{"compound": "In0.6875Ga0.3125P/InP on Al0.625Ga0.375As0.1875Sb0.8125(001)", "method": "ML-HSE06+SOC", "remark": "this method failed a lab check", "band offset VBM(In0.6875Ga0.3125P) − VBM(InP) [eV]": 0.14}
{"compound": "GaAs/In0.875Ga0.125As0.1875P0.8125 on In0.3125Al0.6875As0.9375P0.0625(001)", "method": "ML-HSE06+SOC", "remark": "this method failed a lab check", "band offset CBM(In0.875Ga0.125As0.1875P0.8125) − CBM(GaAs) [eV]": -0.08}
{"compound": "Ca2NiTa2O8", "space_group": "C2/c", "method": "ML-r2SCAN+U", "ΔHf [eV per atom]": -3.04}
{"compound": "SbCNS3F6", "space_group": "P-1", "method": "ML-r2SCAN+rVV10", "estimated bandgap energy [eV]": 1.47}